Estimates, from a fitted model

Each compound, then its ML-estimated lattice part of the thermal conductivity [W/(m K)]
Ca0.893Sr0.047Co4Sb12.08, 2.09
Ce₀.₉₁Fe₂.₈Co₁.₂Sb₁₁.₉₇, 1.60
Nd₀.₇₆₅Ca₀.₀₈₅Fe₄Sb₁₂, 1.20
Ti₀.₉Hf₀.₁Ir₁.₀₁Sn, 5.1
ZrGeAu (F-43m), 5.1
NiSb₂Te (Im-3), 2.57
Li6Ni2Se3S2, 2.94
Nb₀.₃₅₇V₀.₄₉₃CoSb, 4.07
Ag₂MgO₂, 5.1
Na₀.₀₀₄Cu₀.₀₀₆Bi₂S₃, 0.99
ScAgHfS₄, 2.06
CrSnBi₃ (R-3), 1.04
BiGa₃GeTe₇ (P-3m1), 0.73
La₀.₈₉Os₄As₀.₀₆Sb₁₁.₉₆, 1.80
AgTmSe₂, 0.90
La₂TeCl, 4.05